ML-r²SCAN+rVV10 with HSE06 band edges predicts that the point defect Co<sub>Nb</sub> in Au<sub>3</sub>NbTe<sub>4</sub> (space group #215) (remark: further charges may be stable) has an acceptor ionization energy (−/0) of 0.32 eV. ML-HSE gives the point defect Sr<sub>Rb</sub> in Rb<sub>2</sub>SnTe<sub>4</sub> (space group #14) (remark: further charges may be stable) an acceptor ionization energy (−/0) of 1.41 eV. ML-DD-RSH-CAM predicts that interstitial Cu in AgC6F5 (space group Cmcm) (remark: further charges may be stable) has an acceptor ionization energy (−/0) of 4.80 eV. ML-r²SCAN with HSE06 band edges gives the point defect Zn<sub>In</sub> in CuZn<sub>2</sub>InS<sub>4</sub> (space group #121) (remark: further charges may be stable) an acceptor ionization energy (−/0) of 0.26 eV.